# Machine-learning estimates for known or invented materials

At the ML-r²SCAN and r²SCAN+rVV10 level, Ag1 Ca1 Pa1 S4 (No. 74) shows a static dielectric constant of 13.7.
At the ML-PBEsol+U level, Ca2NiMoO6 (P21/c) shows an electronic permittivity of 5.94.
At the ML-r²SCAN+U level, B1 Bi2 Se6 (No. 139) shows an estimated band gap of 0.00 eV.
At the ML-HSE level, KYZrO4 (P-421m) shows an electronic permittivity of 3.38.
At the ML-r²SCAN+rVV10 with HSE06 band edges level, monolayer PbI2 on ZrSiSe (remark: this method failed a lab check) shows an electron barrier of 0.70 eV.
At the ML-r²SCAN+rVV10 level, B3 S6 Sc1 (No. 28) shows a hole mass of 1.34 m_e.
At the ML-r²SCAN, quasi-harmonic to first order level, GaSbO4 (Pbcn) shows a mean linear thermal expansion at 300 K by r2SCAN of 5.2 10⁻⁶/K.
According to ML-r²SCAN+rVV10, an Ag(110)/GeS(001) stack, fit 3 (remark: this method failed a lab check) has a work of separation of 0.89 J/m².
At the ML-HSE level, the (10-2) surface of BiInSe3 (P21/m) (from the bulk band edges) shows an ionization potential of 6.00 eV.
At the ML-DD-r²SCANH with spin-orbit coupling level, Ba3TeO4F4 (P2/c) shows an estimated band gap of 6.58 eV.
At the ML-r²SCAN level, one silicon and one palladium atom with their lattice sites swapped in Ba1 Pd1 Si3 (No. 107) (charge: 0) shows an energy to exchange two nearby atoms of 0.41 eV.
At the ML-r²SCAN level, a (010)-oriented B1 Rh3 Tm1 surface (No. 12) shows a work function of 4.06 eV.
According to ML-r²SCAN, C1 Nb4 Si4 (No. 87) has a bulk modulus of 182 GPa.
At the ML-r²SCAN+rVV10 level, amorphous Si17.1Ti8.4Ca7.7B3.3O63.6 (remark: a learned potential made the glass) shows a formation energy of -3.10 eV/atom.
According to ML-r²SCAN+rVV10, quasi-harmonic to first order, Cu1 Pt5 (No. 133) has a mean linear thermal expansion at 300 K by r2SCAN of 9.5 10⁻⁶/K.
At the ML-r²SCAN+rVV10 level, an YSe(100)/BaZnF4(010) stack (remark: this method failed a lab check) shows a work of separation of 0.65 J/m².
At the ML-r²SCAN+rVV10 level, K1 Pt2 Te3 (No. 166) shows a shear modulus of 15.9 GPa.
According to ML-r²SCAN, a (10-10)-oriented As1 Rb1 Sr1 surface (No. 189) has a surface energy of 0.42 J/m².
According to ML-r²SCAN, Ba1 Cd1 S2 (No. 62) has a mean lattice thermal conductivity with one isotope of each element at 300 K by the Boltzmann equation in r2SCAN of 1.12 W/(m K).
According to ML-r²SCAN, a (0001)-oriented Ge1 Hf3 O7 surface (No. 156) (from the bulk band edges) has an ionization potential of 5.99 eV.
At the ML-r²SCAN level, a (0001)-oriented Hf1 O48 Pt7 Sr8 Te8 surface (No. 149) shows a surface energy of 0.97 J/m².
At the ML-r²SCAN+U+rVV10 level, Cl4 F2 Rb2 Zn1 (No. 12) shows a hole mass of 2.25 m_e.
At the ML model of the study of adsorption in HSE06+D4 (starting from r²SCAN+rVV10's structures) level, a (010)-oriented C2 N1 Sc1 Si2 surface (No. 31) shows an adsorption energy of S by HSE06+D4 of -1.50 eV.
At the ML-HSE level, As1 I1 Li6 S5 (No. 9) shows an electronic permittivity of 3.85.